ML-r2SCAN+rVV10 predicts that a (100)-oriented surface of Ba4Te3Se (Pmmm) has an ionization potential of 4.50 eV.

ML-G0W0 with spin-orbit coupling predicts that K2RbBa6Pd3O12F3 (P-1) has a predicted band gap of 2.94 eV.

ML-HSE06 predicts that a (001)-oriented surface of BiAg2Te2 (Pnma) (from the bulk band edges) has an ionization potential of 5.06 eV.

ML-r2SCAN gives RbVF6 (R-3m) a shear modulus of 7.6 GPa.

ML-HSE06 predicts that Co_Sn in MgSn2O5 (Cmcm) (remark: further charges may be stable) has a transition level above valence band (0/-1) of 1.57 eV.

ML-r2SCAN with HSE06 band edges predicts that Sn_Ca in Ca6SnNb4O18 (R-3m) (defect formation energy minimized over growth conditions) (remark: further charges may be stable) has a formation energy with Fermi level in mid gap of -0.48 eV.

ML-r2SCAN+D3 gives As24Sn12Se64 glass (remark: a learned potential made the glass) a predicted gap without tail states of 1.51 eV.

ML-r2SCAN predicts that Ti2SnO6 (C2) (remark: without LO-TO splitting) has a top optical phonon of 792 cm⁻¹.

ML-r2SCAN gives Y5MgS4 (I4/m) a resistivity at 300 K of 53 μΩ cm.

ML-r2SCAN+D3 predicts that Si7Te93 glass (remark: a learned potential made the glass) has a formation energy of 0.10 eV/atom.

ML-r2SCAN predicts that non-crystalline Fe71P16Zr9Ni4 (remark: a learned potential made the glass) has a formation energy of -0.17 eV/atom.

ML-r2SCAN, quasi-harmonic to first order gives KCO (I4/mmm) a mean linear thermal expansion at 300 K by r2SCAN of 28.4 10⁻⁶/K.